Estimates from a network trained on simulations for possibly hypothetical materials:

a-Zr$_{0.42}$H$_{0.38}$N$_{0.2}$ (ρ = 2.274 g/cm³) by ML-r²SCAN (remark: a learned potential made the glass) => static k value 18.0
junction between In$_{0.4375}$Ga$_{0.5625}$As$_{0.6875}$P$_{0.3125}$ and In$_{0.125}$Al$_{0.4375}$Ga$_{0.4375}$As, strained to GaAs (001) by ML-HSE06 with spin–orbit coupling (remark: this method failed a lab check) => barrier height for electrons going from In$_{0.4375}$Ga$_{0.5625}$As$_{0.6875}$P$_{0.3125}$ to In$_{0.125}$Al$_{0.4375}$Ga$_{0.4375}$As 0.46 eV
Y$_4$NiPt$_3$ (Pmm2, orthorhombic) by ML-r²SCAN => mean linear CTE at 300 K 10.7 ppm/K
CdNiO$_2$ (Pna2$_1$, orthorhombic) by ML-r²SCAN => compression modulus 128 GPa